Rough figures, taken from calculations and perturbed at random.

Question: For Cl on Se's site next to P on Se's site in 2H-WSe2 (P63/mmc), what is the binding energy (positive if they attract) (between neutral defects) in approximate HSE06 hybrid DFT? Answer: 1.3 eV.
For a substitutional Zr impurity at the Ga site paired with a substitutional Al impurity at the Ga site in beta-gallium oxide (C2/m), the binding energy (positive if they attract) (between neutral defects) at the approximate HSE06 hybrid DFT level of theory is about -0.5 eV.
For reference, the approximate HSE06 hybrid DFT binding energy (positive if they attract) (between neutral defects) for an interstitial H atom paired with a substitutional Al impurity in diamond-cubic germanium is 1.09 eV.
Approximate HSE06 hybrid DFT | a substitutional Si impurity at the In site paired with a substitutional Be impurity at the Ga site in CuAu-I ordered In$_{0.5}$Ga$_{0.5}$As (P$\bar{4}$m2, alloy in an ordered configuration) | binding energy (positive if they attract) (between neutral defects) | about 0.77 eV
For the binding energy (positive if they attract) (between neutral defects) of an interstitial H atom paired with a substitutional F impurity at the O site in monoclinic hafnium oxide, approximate HSE06 hybrid DFT yields about 3.14 eV.
In the case of a Te vacancy defect paired with a substitutional N impurity at the Te site in cubic zinc telluride (remark: N_Te–v_Te can rearrange into a lower defect; v_Te can rearrange into a lower defect), the binding energy (positive if they attract) (between neutral defects) from approximate HSE06 hybrid DFT is about 1.61 eV.
For an interstitial N atom paired with a substitutional As impurity in diamond cubic silicon, the binding energy (positive if they attract) (between neutral defects) expected from approximate HSE06 hybrid DFT is about 0.87 eV.
